At the ML-r²SCAN+rVV10 level, a-W21.1Zn7.8O71.1 (remark: a learned potential made the glass) shows a density (d) of 5.62 g/cm³. At the ML-r2SCAN level, Mg3Sc4TiF22 [#225] shows a shear modulus μ of 48.7 GPa.